# Machine-learning estimates for materials that may not exist (not first-principles results)

With ML-r2SCAN meta-GGA, we obtain for the yttrium–oxygen anti-site defect pair in Rh3YO6 (No. 65) (charge: 0) an energy to exchange two nearby atoms of 9.01 eV.

With ML-r2SCAN meta-GGA, we obtain for a (11-20) slab of Ga2AsP (No. 160) an ionization energy of 5.34 eV.